Estimates from a network trained on simulations for materials that may not exist (not first-principles results).

PdSeSn in No. 29 by ML-optB86b-vdW => predicted bandgap energy 0.0 eV
(401) GaGeMgN₃ surface in No. 20 by ML-r2SCAN meta-GGA => surface energy per unit area 2.0 J/m2
Hg₀.₀₆₂₅Cd₀.₀₆₂₅Mg₀.₈₇₅S/GaP₀.₅₆₂₅As₀.₄₃₇₅ grown on AlAs(110) by ML-HSE06 + spin-orbit coupling (remark: this method failed a lab check) => valence band offset (first layer relative to the second layer) -2.0 eV
amorphous SiO₂/HfO₂ gate stack with 75% Ce–25% Y oxide dipole layer by ML-r2SCAN meta-GGA (remark: a learned potential made the glass; this method failed a lab check; the HfO2 is largely crystalline) => V_t shift -0.46 V
(0001) Ga₆LiO₁₈Sr₆Ta surface in No. 148 by ML-r2SCAN meta-GGA => ionization potential 5.1 eV
Cu4Zn2Ge in Cmmm by ML-r2SCAN meta-GGA => bulk elastic modulus 123 GPa
BeFeNi₂P₄Ti₈ in No. 6 by ML-r2SCAN meta-GGA => unscreened plasma frequency 2.0 eV
a-Ta₁₆Bi₁₂.₁Ge₄.₆O₆₇.₃ by ML-r2SCAN meta-GGA (remark: a learned potential made the glass) => total dielectric constant (electronic + ionic) 21
Ge₂Hf₂IrRe in No. 122 by ML-HSE06 hybrid DFT => predicted bandgap energy 0.9 eV
Ag₂CdGeLiS₇Ta in No. 6 by ML-r2SCAN+rVV10 => formation enthalpy -0.7 eV per atom
BiRu on amorphous ZrO2 by ML-r2SCAN meta-GGA (remark: a learned potential made the glass; this method failed a lab check) => effective work function 4.3 eV
crystalline Ni₃Al/a-HfO₂ interface, interfacial oxygen 4.5 nm⁻² by ML-r2SCAN meta-GGA (remark: a learned potential made the glass; this method failed a lab check) => effective work function 4.8 eV
O₂₀SnZr₉ in No. 12 by ML-r2SCAN meta-GGA => formation enthalpy -3.5 eV per atom
Al₆La₉ReRh₆W in No. 12 by ML-r2SCAN meta-GGA => formation enthalpy -0.6 eV per atom
Cu₂Sc₅ in No. 15, Sc vacancy hopping, path: the easiest by ML-r2SCAN on a learned potential's paths => activation energy for migration 0.5 eV
Br₉MgRb₃Zr in No. 182 by ML-r2SCAN meta-GGA => optical dielectric constant calculated with r2SCAN 3.1
ordered ScIn₀.₂₅Ga₀.₇₅O₄ in No. 141 by ML-r2SCAN+U => elastic shear modulus 69 GPa
a-Bi₁₆.₆Zr₁₅.₅Ti₄O₆₃.₉ by ML-r2SCAN+rVV10 (remark: a learned potential made the glass) => modulus of elasticity in tension 80 GPa
Fe₅Ga₄V₂Zr₅ in No. 42 by ML-r2SCAN meta-GGA => predicted bandgap energy 0.0 eV
Co₃La₂Ru in No. 12 by ML-r2SCAN meta-GGA => predicted bandgap energy 0.0 eV
ordered Zn₀.₇₅Mg₀.₂₅F₂ in No. 8 by ML-r2SCAN+U => effective mass of electrons 0.5 m_0
(202̄1) AgCuP₂Sr₂ surface in No. 187, from the bulk band edges by ML-HSE06 hybrid DFT => ionization potential 3.0 eV
ErPt3 on AlN(000-1) by ML-r2SCAN with HSE06 band edges (remark: this method failed a lab check; 4f levels left out) => n-type SBH 3.1 eV
Cd₀.₅Mg₀.₅S₀.₆₂₅Se₀.₃₇₅/InP₀.₉₃₇₅As₀.₀₆₂₅ grown on InP(001) by ML-HSE06 + spin-orbit coupling (remark: this method failed a lab check) => conduction band offset (second layer relative to the first layer) -0.3 eV